Calculated results with some random noise added

* m-hafnia, N substituting for O next to Si substituting for Hf: approximate HSE06 hybrid DFT (remark: some electrons of N_O–Si_Hf(-2) may be the host's own) (−/2−) defect level above the top of the valence band 5.18 eV
* θ-aluminum oxide (C2/m), Si substituting for Al: approximate HSE06 hybrid DFT (+/−) defect level above the top of the valence band 5.96 eV